Surrogate-model predictions

Cmcm Nb2B3(010) on P42/mnm IrO2(110)
functional: ML-estimated r2SCAN+rVV10
work of interfacial separation: 4.86 J/m^2

Fe3Si (111)/MnPS3 (001) interface
functional: ML-estimated r2SCAN+rVV10
remark: this method failed a lab check: work of separation
work of interfacial separation: 1.65 J/m^2

CoSi2 (111)/FeAl6 (001) interface
functional: ML-estimated r2SCAN+rVV10
work of interfacial separation: 2.79 J/m^2

BaAg5 (11-21)/NdZn (100) interface
functional: ML-estimated r2SCAN+rVV10
work of interfacial separation: 1.98 J/m^2

tetragonal HfO2 (001)/Cu2ZnGeS4 (001) interface
functional: ML-estimated r2SCAN+rVV10
work of interfacial separation: 0.94 J/m^2

Fm-3m Co(110) on I4/mmm KAgO(110)
functional: ML-estimated r2SCAN+rVV10
remark: this method failed a lab check: work of separation
work of interfacial separation: 1.44 J/m^2

P-6m2 WN(10-10) on Fd-3m Ge(110)
functional: ML-estimated r2SCAN+rVV10
remark: this method failed a lab check: work of separation
work of interfacial separation: 1.08 J/m^2

Nb3Sn (111)/Rb2PbCl6 (111) interface
functional: ML-estimated r2SCAN+rVV10
remark: this method failed a lab check: work of separation
work of interfacial separation: 2.43 J/m^2

Aem2 Ta3S2(010) on I4/mmm In(001)
functional: ML-estimated r2SCAN+rVV10
work of interfacial separation: 0.48 J/m^2

Al (110)/LiO (11-20) interface
functional: ML-estimated r2SCAN+rVV10
remark: this method failed a lab check: work of separation
work of interfacial separation: 5.55 J/m^2

P63/mmc NbSe2(0001) on I4/mmm Pr2O2Te(101)
functional: ML-estimated r2SCAN+rVV10
remark: this method failed a lab check: work of separation
work of interfacial separation: 0.69 J/m^2

TiAl3 (001)/K2Se3 (010) interface
functional: ML-estimated r2SCAN+rVV10
remark: this method failed a lab check: work of separation
work of interfacial separation: 2.31 J/m^2